Zn0.6875Cd0.3125Se/Zn0.0625Mg0.9375Se on InP(001) was studied in ML-HSE06 + spin-orbit coupling (remark: this method failed a lab check), where its valence-band edge of Zn0.6875Cd0.3125Se above that of Zn0.0625Mg0.9375Se equals 0.85 eV.
Na12U2BeSnSe14(010) surface [Cmce, #64] (from the bulk band edges) was studied in ML-hybrid DFT (HSE06), where its VBM depth below vacuum equals 4.67 eV.
Within ML-r²SCAN+rVV10 with HSE06 band edges, the Pm-3m LaAlO3(100)/F-43m SiGe(110) heterojunction, coincidence cell 2 is found to have a valence-band edge of LaAlO3 above that of SiGe of -3.75 eV.
monolayer HfS2 on ZrSiS was studied in ML-r²SCAN+rVV10 with HSE06 band edges (remark: this method failed a lab check), where its n-SBH equals 0.27 eV.
Within ML-DFT (r2SCAN), CsKLuTlF6 [I4/m, #87] is found to have an electron effective mass m* of 0.97 m0.
Within ML-r²SCAN, quasi-harmonic to first order, Cr2GeC [P63/mmc] is found to have a r²SCAN orientation-averaged coefficient of linear thermal expansion at 300 K of 9.8 10⁻⁶/K.
PrNiIrAs2(112) surface [P4/nmm, #129] was studied in ML-RPBE, where its Cl adsorption energy (RPBE) equals -1.19 eV.
Ni2Si on CdZnTe2(001) was studied in ML-DFT (r2SCAN), where its areal energy density of the interface equals 1.50 J m⁻².